Formula & Theory & Remark & Density [g/cm³] \\
\hline
a-Ge–As–Te–Se (4 at.% Ge, 8 at.% As, 80 at.% Te and 8 at.% Se) & ML-r²SCAN+rVV10 & a learned potential made the glass & 5.53 \\